Estimated by a model fitted to DFT

ML-predicted hybrid DFT (HSE06) predicts that the (Si_{O}–K_{i}) defect complex in monoclinic HfO2 [P2_1/c, monoclinic] has an association energy for (Si_{O}-K_{i})^0 formed from Si_{O}^-1 + K_{i}^+1 (energy cost of separating the pair) of 0.64 eV.
surrogate hybrid DFT (HSE06) gives the (Be_{Ga}–Ta_{Ga}) defect complex in wurtzite GaN [P6_3mc, hexagonal] an association energy for neutral defects (energy cost of separating the pair) of 3.23 eV.